Estimated by a model fitted to DFT

When I4/mmm WSi2(110) on Pm-3m LaB6(111) is calculated with ML-estimated r2SCAN+rVV10, the interfacial work of separation is 2.39 J/m².